{"compound": "IrTeAs", "space_group": "Pbca", "system": "N on As's site, in the growth that favours it most", "method": "ML-r²SCAN with HSE06 band edges", "remark": "further charges may be stable", "defect formation energy ΔHD,q (q = 0, EF = EV) [eV]": 3.78}
{"compound": "InO3Sc", "space_group": "R-3, no. 148", "system": "Lu on the In site, at the defect's most favorable μ limit", "method": "ML-r²SCAN with HSE06 band edges", "remark": "further charges may be stable", "defect formation energy ΔHD,q (q = 0, EF = EV) [eV]": 0.25}